Machine-learning estimates, not calculations

According to ML-HSE06, a Ni atom at an interstitial site beside interstitial F in monoclinic HfO2 (space group P21/c) has an energy released by the reaction F_i(-1) + Ni_i(0) → F_i–Ni_i(-1) of 0.41 eV.